Compound, Space group, System, Method, Remark, Result
Al0.625Ga0.375N/In0.3125Al0.6875N on In0.0625Ga0.9375N(0001), -, -, ML-HSE06 with spin–orbit coupling, this method failed a lab check, ΔEv (Al0.625Ga0.375N relative to In0.3125Al0.6875N) -0.26 eV
FeCo(110) on an AgGaSe2(101) substrate, -, -, ML-r2SCAN+rVV10 with HSE06 band edges, this method failed a lab check, Schottky barrier Φn 0.35 eV
ScPdGa2, Cmcm, "neutral Sc vacancy, Sc-rich", ML-r²SCAN, -, E_f 3.08 eV
KYb3F10, Fm-3m, -, ML-r²SCAN, -, electron band mass 37 mₑ
a-Ba0.5Nb0.5O1.27P0.32/4H-SiC heterojunction, -, -, ML-r2SCAN with hybrid band edges, a learned potential made the glass; this method failed a lab check, conduction band offset (Ba0.5Nb0.5O1.27P0.32 relative to 4H-SiC) 0.33 eV
hexagonal NaIr3Se3, "P63/m, no. 176", "neutral V(Na), sodium-rich environment", ML-r²SCAN, -, E_f 1.55 eV
PdTe2 contact to 1L-PbI2, -, -, ML-r2SCAN+rVV10 with HSE06 band edges, this method failed a lab check, Schottky barrier Φn 0.51 eV
monoclinic Cu2MgAl2O6, "P21/c, no. 14", -, ML-r²SCAN, -, hole effective mass mh* 5.9 mₑ